Crystal  Theory  Remark  E_form [eV per atom]
amorphous Zr58P31N11  ML-r2SCAN meta-GGA  a learned potential made the glass  -1.14
a-Ge19As33Te48 (at.%)  ML-r2SCAN+rVV10  a learned potential made the glass  0.09
a-La2O3–HfO2–Al2O3–SiO2 (28.1 mol% La2O3, 48.9 mol% HfO2, 15.8 mol% Al2O3, 7.2 mol% SiO2)  ML-r2SCAN+rVV10  a learned potential made the glass  -3.62
a-ZnO–SnO2–MgO (45 mol% ZnO, 38 mol% SnO2, 17 mol% MgO)  ML-r2SCAN+rVV10  a learned potential made the glass  -1.85
amorphous Fe79W4B9P8 alloy (at.%)  ML-r2SCAN meta-GGA  a learned potential made the glass  0.03
amorphous Sb42Si21Te37  ML-r2SCAN+rVV10  a learned potential made the glass  0.08
a-Ge50As21Te15Se14 (at.%)  ML-r2SCAN+rVV10  a learned potential made the glass  0.05
a-Hf0.75Mg0.25O1.41N0.23  ML-r2SCAN+rVV10  a learned potential made the glass  -3.28
a-Zr0.51Hf0.25Ca0.24O1.35N0.28  ML-r2SCAN+rVV10  a learned potential made the glass  -3.25
a-La2O3-Y2O3 (molar ratio 56:44)  ML-r2SCAN+rVV10  a learned potential made the glass  -3.71
a-SrO–La2O3 (90.1 mol% SrO, 9.9 mol% La2O3)  ML-r2SCAN+rVV10  a learned potential made the glass  -3.01
amorphous Fe77P18Nb5  ML-r2SCAN meta-GGA  a learned potential made the glass  -0.11
amorphous Co71Y9W4P16 alloy (at.%)  ML-r2SCAN meta-GGA  a learned potential made the glass  -0.17
a-Y2O3-La2O3 (molar ratio 94:6)  ML-r2SCAN+rVV10  a learned potential made the glass  -3.77
a-GeO2–Ta2O5–TeO2–ZrO2 (74 mol% GeO2, 15.6 mol% Ta2O5, 5.8 mol% TeO2, 4.6 mol% ZrO2)  ML-r2SCAN+rVV10  a learned potential made the glass  -2.15
a-Si0.73Na0.27O0.2N0.93  ML-r2SCAN+rVV10  a learned potential made the glass  -1.36
a-Si0.63Al0.25B0.12O1.04N0.51  ML-r2SCAN+rVV10  a learned potential made the glass  -2.26
amorphous Zr88Al5Y4Ti3 oxide  ML-r2SCAN+rVV10  a learned potential made the glass  -3.64
amorphous Te61La24Ge15 oxide  ML-r2SCAN+rVV10  a learned potential made the glass  -1.82
amorphous Zr77Bi15Ti8 oxide  ML-r2SCAN+rVV10  a learned potential made the glass  -3.34
a-Zr62N38 (at.%, mass density 1.775 g cm⁻³)  ML-r2SCAN+rVV10  a learned potential made the glass  -1.27
amorphous Ni74Fe21B5 alloy (at.%)  ML-r2SCAN meta-GGA  a learned potential made the glass  0.06
a-Ni70Ta15Se15 (at.%)  ML-r2SCAN meta-GGA  a learned potential made the glass  -0.20
a-Ge38Si28As34 (at.%)  ML-r2SCAN+rVV10  a learned potential made the glass  0.07